About these data: all values are estimated by a machine-learned model of the named method and are neither calculated nor measured. Some random noise has been added.

With exchange and correlation described by surrogate r2SCAN, the interfacial dopant segregation energy for the LaGe/Si(111) interface with Ge at a site normally held by Si (remark: an idealized interface) is -0.13 eV.
Surrogate HSE06 | the nearest-neighbour pair of the Pd_Sn substitutional defect and Hf at a site normally held by Sn in rutile SnO2 | pairing energy (isolated neutral defects minus neutral pair, positive if bound) | 0.4 eV
Note on one Mo atom in an interstitial position at the interface that Si(001) forms with ZrNi3 (remark: an idealized interface): segregation energy (final minus initial energy as the dopant leaves the semiconductor interior for the best interface site) with surrogate r2SCAN is about -2.1 eV.
Modelling a pair of adjacent defects in InGaAs2 (P-4m2) comprising one Si atom in place of a host Ga atom and H on the As sublattice with surrogate HSE06, one finds that the neutral complex binding energy is 0.4 eV.
The surrogate HSE06 prediction for the binding energy (separated minus paired, all defects neutral) of the nearest-neighbour configuration of Re substituting for Ge and the Ru_Ge substitutional defect in SiGe, ordered as zinc blende (the real alloy is random) is 0.1 eV.
For reference, the surrogate r2SCAN segregation energy per atom (most stable interface position minus a position inside the semiconductor) for interstitial N at the boundary between Ge(110) and a film of Hf3Ge2 (remark: an idealized interface) is -4.2 eV.
In the case of bulk 2H-WSe2 with one Bi atom in place of a host Se atom sitting right next to the Ru_W substitutional defect, the complex binding energy (sum of the two neutral formation energies minus that of the neutral pair) from surrogate HSE06 is 1.0 eV.
Surrogate r2SCAN+rVV10 predicts the relaxed film-substrate work of separation for an overlayer of Bi(0001) on fluorite-type ThO2(111) with 10.7 atoms/nm² of Cl at the buried interface (remark: this method failed a lab check: a work of adhesion's change between two substrates) to be 0.33 J/m².
For the Au interstitial added to a cluster of three Zn substituted next to a vacancy in Si (remark: all defects neutral), the interstitial-to-cluster binding energy at the surrogate HSE06 level of theory is 3.62 eV.
Going by surrogate r2SCAN, the segregation energy per atom (most stable interface position minus a position inside the semiconductor) for Bi occupying one Ge site placed at the YPt3-on-Ge(111) interface (remark: an idealized interface) should be -1.4 eV.
For SnO2 containing Cl substituting for O and the Ag_i defect as nearest neighbours, we find the surrogate HSE06 binding energy (neutral pair relative to its separate neutral parts, positive if bound) to be 0.1 eV.
According to surrogate r2SCAN+rVV10, the work of separation (relaxed separated slabs minus the joined interface, per unit area, with the impurity on its preferred side) for an interface holding 8.5 atoms/nm² of S between K(110) and TiSi(001) (FeB structure) (remark: this method has passed no lab check, and failed one on pairs that react) equals 1.2 J/m2.
With surrogate HSE06, the attachment energy (one extra neutral interstitial joining a neutral cluster, positive if bound) for a single Ga2V defect in silicon after capturing one Cl atom in an interstitial position is 4.5 eV.
Surrogate r2SCAN+rVV10 relaxed work of separation (impurity left on the energetically preferred surface) for the Bi(0001)/Ti-ended 211 MAX-type Ti2AlN(0001) boundary decorated with a sheet density of 9.0e14 S atoms per cm² (remark: this method has passed no lab check, and failed one on pairs that react): 0.5 J/m2.
When HfO2(210) (polar orthorhombic hafnia structure) covered first with Mg at a dose of 1.3e15 cm^-2 and then with Pd(111) (remark: this method failed a lab check: a work of adhesion's change between two substrates) is treated with surrogate r2SCAN+rVV10, the relaxed work of separation (cost per unit area of detaching the film, with the impurity on the more favourable face) is 1.7 J/m².
Within surrogate HSE06, the neutral complex binding energy for a single Co interstitial as a nearest neighbour of Bi substituting for P in InP comes to 0.4 eV.
The surrogate r2SCAN number for the relaxed work of separation of Cu(111) in contact with BaO-ended BaZrO3(001) (cubic perovskite structure) across an interface containing 2.8 Mn atoms per square nanometre (remark: not checked against measurements) is about 1.3 J/m².
If you need the work of separation (relaxed separated slabs minus the joined interface, per unit area, with the impurity on its preferred side) for Y(0001) on MoB(112) (α-MoB structure) with H at an areal density of 2.6 nm^-2 trapped beneath the film (remark: this method has passed no lab check, and failed one on pairs that react), surrogate r2SCAN+rVV10 gives 3.6 J/m².
